A fitted model's guesses for materials that may not exist

We ran ML-r2SCAN+rVV10 with HSE06 band edges on hexagonal ruthenium(0001) on β-TeO<sub>3</sub>(0001) (remark: this method failed a lab check) and found that its n-type barrier height is -0.09 eV.
When CsK<sub>3</sub>Zn<sub>4</sub>H<sub>24</sub>Rh<sub>4</sub> in P2<sub>1</sub>/m is calculated with ML-r2SCAN meta-GGA, the estimated VBM–CBM gap is 2.86 eV.
We ran ML-r2SCAN meta-GGA on the (010) surface of Gd4N2Se3 in P-1 and found that its ionization potential (IP) is 4.97 eV.
When Ca2HfRuO6 in P21/c is calculated with ML-r2SCAN meta-GGA, the heat of formation is -2.82 eV/atom.